Task: estimate the ML-r2SCAN+rVV10 result for La₅Li₁₅Sb₄As₆ (space group P-1).
Answer: shear modulus 37.1 GPa

Q: What does ML-r²SCAN give for In₂Ra₃PO₆F₉ (space group P-1)?
A: The shear modulus is 21.9 GPa.

Task: estimate the ML-r²SCAN result for Ir₈Ga₄₈La₇Ba (space group Fmmm).
Answer: shear modulus 50 GPa

Task: estimate the ML-r2SCAN+rVV10 result for Bi₃PbMg₂ (space group Cc).
Answer: shear modulus 8.8 GPa